monoclinic La$_{4}$SnAs$_{2}$S (P2/m) was studied in ML-r2SCAN+rVV10, where its abs. cross section per particle volume (small sphere in water, 400–700 nm) equals 14 μm²/μm³.
HfRuCoSi2 (I-4m2) was studied in ML-r2SCAN, where its abs. cross section per particle volume (small sphere in water, 400–700 nm) equals 17 μm²/μm³.
hexagonal LaNiPt (P6$_{3}$/mmc) was studied in ML-r2SCAN, where its abs. cross section per particle volume (small sphere in water, 400–700 nm) equals 13 μm²/μm³.
Within ML-r2SCAN, rhombohedral MgCu$_{4}$Si$_{2}$ (R$\bar{3}$m) is found to have an abs. cross section per particle volume (small sphere in water, 400–700 nm) of 17 μm²/μm³.
tetragonal Ga$_{4}$P$_{3}$W$_{8}$Au (P4/mbm) was studied in ML-r2SCAN, where its abs. cross section per particle volume (small sphere in water, 400–700 nm) equals 11 μm²/μm³.
Within ML-r2SCAN, orthorhombic CaY$_{3}$Sc$_{4}$V$_{8}$Ge$_{8}$ (Cmm2) is found to have an abs. cross section per particle volume (small sphere in water, 400–700 nm) of 14 μm²/μm³.
trigonal SrZn$_{6}$B$_{4}$Rh$_{6}$ (P3m1) was studied in ML-r2SCAN, where its abs. cross section per particle volume (small sphere in water, 400–700 nm) equals 15 μm²/μm³.
monoclinic Tb$_{3}$Ag$_{2}$Al$_{4}$ (C2/m) was studied in ML-r2SCAN, where its abs. cross section per particle volume (small sphere in water, 400–700 nm) equals 19 μm²/μm³.
orthorhombic CaAuGe$_{3}$ (Cmmm) was studied in ML-r2SCAN, where its abs. cross section per particle volume (small sphere in water, 400–700 nm) equals 15 μm²/μm³.
monoclinic La$_{4}$AgTe$_{2}$As (P2/m) was studied in ML-r2SCAN+rVV10, where its abs. cross section per particle volume (small sphere in water, 400–700 nm) equals 14 μm²/μm³.
Within ML-r2SCAN, orthorhombic Zn$_{8}$Cu$_{3}$Sc$_{4}$N$_{5}$ (Immm) is found to have an abs. cross section per particle volume (small sphere in water, 400–700 nm) of 17 μm²/μm³.
Within ML-r2SCAN, Ca4In3Al (P4/mmm) is found to have an abs. cross section per particle volume (small sphere in water, 400–700 nm) of 24 μm²/μm³.